crystal  theory  free energy of grain boundary segregation [eV]
O solute in Ni at 550 K  ML-DFT-r2SCAN  -1.32
H solute in Au at 400 K  ML-DFT-r2SCAN  -0.15
Na solute in Ag at 700 K  ML-DFT-r2SCAN  -0.24
O solute in Al at 800 K  ML-DFT-r2SCAN  -0.30
Sn solute in Cu at 700 K  ML-DFT-r2SCAN  -0.61
V solute in W at 600 K  ML-DFT-r2SCAN  -0.18
Bi solute in Ni at 450 K  ML-DFT-r2SCAN  -1.16
Ru solute in Al at 500 K  ML-DFT-r2SCAN  -0.48
Mg solute in Ir at 650 K  ML-DFT-r2SCAN  -0.40
In in Al at 500 K  ML-DFT-r2SCAN  -0.51
I solute in Co at 900 K  ML-DFT-r2SCAN  -1.24
Br in Ta at 600 K  ML-DFT-r2SCAN  -1.57
Se solute in Pd at 500 K  ML-DFT-r2SCAN  -0.76
Cu solute in Au at 700 K  ML-DFT-r2SCAN  -0.15
K solute in Ni at 550 K  ML-DFT-r2SCAN  -2.01
O solute in Ag at 700 K  ML-DFT-r2SCAN  -0.34
B solute in Ru at 600 K  ML-DFT-r2SCAN  -1.66
Rh solute in Cu at 900 K  ML-DFT-r2SCAN  -0.13
N solute in Al at 450 K  ML-DFT-r2SCAN  -0.39
O in W at 750 K  ML-DFT-r2SCAN  -3.14
Mg in hcp Co at 400 K  ML-DFT-r2SCAN  -0.49
Be solute in Cu at 650 K  ML-DFT-r2SCAN  -0.40
P solute in Ti at 700 K  ML-DFT-r2SCAN  -0.67
Pd solute in Al at 850 K  ML-DFT-r2SCAN  -0.37